* amorphous Ta-Ni-La alloy (31 at.% Ni and 23 at.% La, balance Ta): ML-r2SCAN (remark: a learned potential made the glass; the modulus is about 15% above a fully relaxed glass's) E 66 GPa
* amorphous Fe66Cr23Nb11: ML-r2SCAN (remark: a learned potential made the glass; the modulus is about 15% above a fully relaxed glass's) E 133 GPa